Surrogate-model predictions

We ran ML-estimated r2SCAN on diffusion of As-site Si via As vacancies in gallium(III) arsenide (doubly negative) and found that its migration barrier is 2.89 eV. We ran estimated r2SCAN on diffusion of La-site Nb via La vacancies in lanthana (P3̄m1) (hexagonal, doubly negative) and found that its migration barrier is 2.02 eV. We ran ML-estimated r2SCAN on Sn migration by the interstitial mechanism in ZnS (F-43m) (zinc-blende, charge 0) and found that its migration barrier is 0.73 eV. We ran ML-estimated r2SCAN on interstitial C (Cᵢ) diffusion in zirconium dioxide (P4₂/nmc) (tetragonal, doubly negative) and found that its migration barrier is 1.65 eV. We ran estimated r2SCAN on interstitial P (Pᵢ) diffusion in silicon carbide (F4̄3m) (3C, net charge 0) and found that its migration barrier is 1.56 eV. When interstitial Cr (Crᵢ) diffusion in silicon nitride (P6₃/m) (β-phase, triply positive) is calculated with ML-r2SCAN, the migration barrier is 0.51 eV. When interstitial vanadium diffusion in gallium(III) phosphide (triply positive) is calculated with ML-estimated HSE06, the migration barrier is 1.48 eV. When Sc migration by the interstitial mechanism in Y3Al5O12 (Ia-3d) (garnet, charge +3) is calculated with estimated HSE06, the migration barrier is 1.07 eV. We ran ML-predicted r2SCAN on Ag migration by the vacancy mechanism in C (Fd-3m) (diamond-cubic, on C's site, paired with a vacancy of C, charge -2) and found that its migration barrier is 8.8 eV. We ran estimated HSE06 on interstitial Se (Seᵢ) diffusion in zinc telluride (doubly negative) and found that its migration barrier is 1.14 eV. We ran ML-HSE06 on interstitial vanadium diffusion in LAO (R3̄c) (rhombohedral, doubly positive) and found that its migration barrier is 2.02 eV. We ran ML-estimated r2SCAN on interstitial Fe (Feᵢ) diffusion in HZO (Pc) (ordered ferroelectric, net charge 0) and found that its migration barrier is 1.49 eV. When interstitial Mo (Moᵢ) diffusion in stannic oxide (P4₂/mnm) (rutile, doubly positive) is calculated with estimated r2SCAN, the migration barrier is 1.32 eV. When interstitial Ta (Taᵢ) diffusion in silicon (doubly positive) is calculated with ML-predicted r2SCAN, the migration barrier is 2.35 eV. We ran ML-r2SCAN on Ag migration by the interstitial mechanism in SiO2 (P3221) (α-quartz, charge +2) and found that its migration barrier is 0.17 eV. We ran ML-estimated r2SCAN on W migration by the interstitial mechanism in GeO2 (P42/mnm) (rutile, charge +1) and found that its migration barrier is 1.71 eV. We ran ML-r2SCAN on La migration by the vacancy mechanism in BN (F-43m) (zinc-blende, on B's site, paired with a vacancy of B, charge -3) and found that its migration barrier is 4.02 eV. We ran estimated r2SCAN on interstitial Cd (Cdᵢ) diffusion in indium(III) oxide (Ia3̄) (bixbyite, doubly positive) and found that its migration barrier is 0.78 eV. When diffusion of Cd-site Mn via Cd vacancies in cadmium telluride (doubly negative) is calculated with surrogate r2SCAN, the migration barrier is 1.18 eV. When interstitial vanadium diffusion in yttria (Ia3̄) (bixbyite, triply positive) is calculated with estimated r2SCAN, the migration barrier is 1.69 eV. We ran ML-estimated r2SCAN on interstitial Se (Seᵢ) diffusion in aluminum oxide (C2/m) (θ-phase, doubly positive) and found that its migration barrier is 0.67 eV. When Cl migration by the vacancy mechanism in Si2N2O (Cmc21) (orthorhombic, on N's site, paired with a vacancy of N, charge +3) is calculated with estimated r2SCAN, the migration barrier is 4.37 eV. We ran surrogate r2SCAN on La migration by the interstitial mechanism in Sc2O3 (Ia-3) (bixbyite, charge +3) and found that its migration barrier is 2.22 eV. We ran ML-estimated HSE06 on interstitial F (Fᵢ) diffusion in titania (P4₂/mnm) (rutile, singly negative) and found that its migration barrier is 0.33 eV. When vanadium migration by the interstitial mechanism in AlAs (F-43m) (zinc-blende, charge +2) is calculated with ML-estimated HSE06, the migration barrier is 1.66 eV. When S migration by the interstitial mechanism in GaSb (F-43m) (zinc-blende, charge +2) is calculated with ML-estimated HSE06, the migration barrier is 1.11 eV. When vanadium migration by the interstitial mechanism in WSe2 (P63/mmc) (bulk 2H, charge +3) is calculated with surrogate r2SCAN, the migration barrier is 1.39 eV. When vanadium migration by the interstitial mechanism in InGaZnO4 (P2/m) (ordered crystalline, charge +3) is calculated with estimated r2SCAN, the migration barrier is 1.16 eV. When interstitial Nb (Nbᵢ) diffusion in InGaAs₂ (P4̄m2) (ordered zinc-blende, singly positive) is calculated with ML-predicted HSE06, the migration barrier is 1.04 eV. We ran ML-estimated r2SCAN on diffusion of Al-site Hf via Al vacancies in aluminum and found that its migration barrier is 1.64 eV. When interstitial Cl (Clᵢ) diffusion in magnesia (singly negative) is calculated with ML-estimated HSE06, the migration barrier is 1.54 eV. When interstitial C (Cᵢ) diffusion in germanium (doubly positive) is calculated with surrogate r2SCAN, the migration barrier is 0.65 eV.